We used a machine-learned model to estimate what the named method would give for every value below; these are not calculations or measurements. Some random noise has been added.

For the interface segregation energy of O at an interstitial site at the SiGe(001) face beneath a layer of a-Ti0.8B0.2O1.63N0.18 (remark: an idealized interface; a learned potential made the glass), surrogate r²SCAN yields -1.5 eV.
The predicted interfacial segregation energy (energy at the preferred interface site, taking the semiconductor interior as zero) for an extra Ru atom between lattice sites placed at the CaSi (CrB type)-on-Si(110) interface (remark: an idealized interface), using surrogate r²SCAN, is -1.9 eV.
Within surrogate HSE06, the binding energy for neutral defects (> 0 is attractive) for Ge on Cd's site next to interstitial vanadium in zinc-blende CdTe (F-43m) comes to 1.68 eV.
The value we adopt for the surrogate HSE06 binding energy (positive if they attract) (between neutral defects) of In on Si's site next to Sr on Si's site in diamond cubic Si (Fd-3m) is 1.0 eV.
Within the surrogate HSE06 approximation, the binding energy (positive if they attract) (between neutral defects) for a vacancy of N next to Cr on N's site in Si2N2O (Cmc21) takes the value about 2.3 eV.
The binding energy (positive if they attract) (between neutral defects) that surrogate HSE06 assigns to As on Si's site next to O on Si's site in zinc-blende SiGe (F-43m, an ordered alloy) is 0.6 eV.
If surrogate HSE06 is used for Se-site As next to an interstitial C atom in ZnSe, the resulting binding energy E_b for neutral defects (positive = bound) is 2.6 eV.
Checked the surrogate HSE06 overall binding energy for the In2Te2V cluster in silicon (remark: all defects neutral) and got about 8.3 eV.
For Sb on Al's site next to interstitial Ti in α-Al2O3 (R-3c), the binding energy E_b for neutral pair from neutral constituents (energy cost of separating the pair) at the surrogate HSE06 level of theory is 1.6 eV.
Method: surrogate HSE06; property: pairing energy (neutral defects, positive means attraction); structure: P on Al's site next to Si on O's site in theta-Al2O3 (C2/m); value: 3.5 eV.
